Surrogate-model predictions

Within ML-predicted DFT-HSE06, the C_P-As_In complex in zinc-blende indium monophosphide [#216] is found to have an E_bind (> 0 is attractive) for Fermi level in the middle of the gap of 0.88 eV.